Machine-learning estimates, not calculations

{"compound": "film of Ca(001) on Mg-terminated MgB2(0001) (aluminium diboride structure)", "method": "surrogate r2SCAN+rVV10", "remark": "this method has passed no lab check, and failed one on pairs that react", "work of separation [J/m²]": 1.24}
{"compound": "I4/mcm Ta2B(001) on Fd-3m Co3O4(100)", "method": "surrogate r2SCAN+rVV10", "remark": "this method failed a lab check: work of separation", "work of separation [J/m²]": 5.57}
{"compound": "P-3m1 MgBe2N2(0001) on a R-3m Bi2Te3(0001) substrate", "method": "surrogate r2SCAN+rVV10", "work of separation [J/m²]": 0.29}
{"compound": "P-6m2 MoC(10-10) on a R-3m B(11-20) substrate", "method": "surrogate r2SCAN+rVV10", "remark": "this method failed a lab check: work of separation", "work of separation [J/m²]": 3.85}
{"compound": "Pnma Cr3C2(100) on an I-4 Zr3Te(100) substrate", "method": "surrogate r2SCAN+rVV10", "work of separation [J/m²]": 4.09}
{"compound": "Fm-3m Pt(100) on P63/mmc K3As(0001)", "method": "surrogate r2SCAN+rVV10", "remark": "this method failed a lab check: work of separation", "work of separation [J/m²]": 1.26}
{"compound": "Pm-3m MgAu(111) on a Pm-3m LaPb3(111) substrate", "method": "surrogate r2SCAN+rVV10", "work of separation [J/m²]": 1.52}
{"compound": "Cmcm LaRh(001) on an I4/mmm Gd2BiO2(001) substrate", "method": "surrogate r2SCAN+rVV10", "work of separation [J/m²]": 2.37}
{"compound": "R-3 Pd20Te7(01-12) on a Pm-3m FeCo(110) substrate", "method": "surrogate r2SCAN+rVV10", "work of separation [J/m²]": 2.85}
{"compound": "Fm-3m ZrB12(110) on a R-3 ZnTiO3(10-14) substrate", "method": "surrogate r2SCAN+rVV10", "remark": "this method failed a lab check: work of separation", "work of separation [J/m²]": 2.28}
{"compound": "Cmcm BaPd(010) on R-3c TeO3(01-12)", "method": "surrogate r2SCAN+rVV10", "remark": "this method failed a lab check: work of separation", "work of separation [J/m²]": 3.39}
{"compound": "film of Bi(0001) on YF3(111) (β-YF3 structure)", "method": "surrogate r2SCAN+rVV10", "remark": "this method failed a lab check: a work of adhesion's change between two substrates", "work of separation [J/m²]": 0.28}
{"compound": "Pm-3m SrMg(110) on I4/mmm Ca4As2O(101)", "method": "surrogate r2SCAN+rVV10", "remark": "this method failed a lab check: work of separation", "work of separation [J/m²]": 0.83}
{"compound": "Cmcm NiB(010) on a R-3m KHoS2(10-14) substrate", "method": "surrogate r2SCAN+rVV10", "remark": "this method failed a lab check: work of separation", "work of separation [J/m²]": 1.02}
{"compound": "I4mm BaSrTi2O6(110) [perovskite (100)] on Fm-3m Ba2MgWO6(100)", "method": "surrogate r2SCAN+rVV10", "work of separation [J/m²]": 2.94}
{"compound": "I41/amd YSi2(001) on a R-3m LaCuO2(01-12) substrate", "method": "surrogate r2SCAN+rVV10", "remark": "this method failed a lab check: work of separation", "work of separation [J/m²]": 1.18}